Surrogate-model predictions

When magnesium substituting for hafnium paired with an oxygen interstitial in monoclinic HfO2 is calculated with ML-estimated HSE06 (remark: shallow levels aren't counted), the transition level above valence band (0/-2) is 1.73 eV.
When W substituting for Si beside As on the Si site in 4H-SiC is calculated with ML-HSE06, the binding energy (positive if they attract) (Fermi level at mid-gap) is -0.28 eV.
When the 1NN complex of a single Ca atom replacing Al with Na at an interstitial site in alpha-Al2O3 (R-3c) is calculated with ML-predicted HSE06 (remark: shallow levels aren't counted), the ε(0/-2) referenced to the valence band edge is 7.91 eV.